Estimates, from a fitted model

ML-estimated volume per atom [Å³/atom]
LiK2P3Cs2O10 = 16.57
Rb14CuSi16 = 32.8
K2Au2Ge3H4O12 = 13.56
Ag3Li3Sc2F12 (Ia-3d) = 12.83
CsCuI3 = 39.7
Sr3As3ClO10 = 15.40
SrNb4As3 = 19.53
CeOs11V (I4/mmm) = 15.32
Ge54Pd17 = 17.63
K2BaSiO4 = 16.68
Gd2NiSn6 = 23.9
CaPH8Se4O15 = 11.54
In8S = 26.2
Li2PtC4I2N4 = 20.2
RbLiH12I3N4 (C2/c) = 15.55
Au2S4O11 (C2/c) = 15.20